LiHo2Zr2GeO5 (Cmm2)
functional: ML-DFT (r2SCAN)
crystallographic density D_x: 7.24 g/cm³

Ni47AuGe16 (I4/mmm)
functional: ML-DFT (r2SCAN)
crystallographic density D_x: 9.7 g/cm³

Ba2Sr2Al6TeO12 (P-4n2)
functional: ML-r²SCAN+rVV10
crystallographic density D_x: 4.15 g/cm³

wadeite-type Rb2TiSi3O9
functional: ML-DFT (r2SCAN)
crystallographic density D_x: 3.61 g/cm³

Cs4PuO5 (I4)
functional: ML-r²SCAN+U
crystallographic density D_x: 5.89 g/cm³

Sr2YInO5 (Cc)
functional: ML-r²SCAN+rVV10
crystallographic density D_x: 5.58 g/cm³

CrCuGa2 (P4/mmm)
functional: ML-DFT (r2SCAN)
crystallographic density D_x: 7.70 g/cm³

CsIr4Al3Sn (P4/nmm)
functional: ML-r²SCAN+rVV10
crystallographic density D_x: 10.2 g/cm³

NaZnVF6 (Imma)
functional: ML-r²SCAN+U
crystallographic density D_x: 3.55 g/cm³

SrCuSn3 (Cmmm)
functional: ML-r²SCAN+rVV10
crystallographic density D_x: 6.52 g/cm³

Ba3Ru2SbTe9 (P63/mmc)
functional: ML-DFT (r2SCAN)
crystallographic density D_x: 6.52 g/cm³

La6NbMn5 (P-62m)
functional: ML-DFT (r2SCAN)
crystallographic density D_x: 6.30 g/cm³

O4PtTa2 (Cmcm)
functional: ML-DFT (r2SCAN)
crystallographic density D_x: 11.7 g/cm³

RhNb3Ni2 (Fmm2)
functional: ML-DFT (r2SCAN)
crystallographic density D_x: 9.5 g/cm³

K3Na2IrO6 (C2/m)
functional: ML-DFT (r2SCAN)
crystallographic density D_x: 4.29 g/cm³

Ca3Ni2Al2Sb4 (P-3m1)
functional: ML-DFT (r2SCAN)
crystallographic density D_x: 4.81 g/cm³